Output of a DFT surrogate for possibly hypothetical materials

At the ML-DFT (r2SCAN) level, Au2Pb in contact with InAlP2(110) shows an interface energy of 0.49 J/m².
According to ML-DFT (r2SCAN), FePt3 in contact with GaSb(001) has an interface energy of 0.10 J/m².
At the ML-DFT (r2SCAN) level, Lu3Si5 in contact with GaSb(110) shows an interface energy of 0.24 J/m².
According to ML-DFT (r2SCAN), Nb6C5 in contact with CdS(0001) has an interface energy of 0.19 J/m².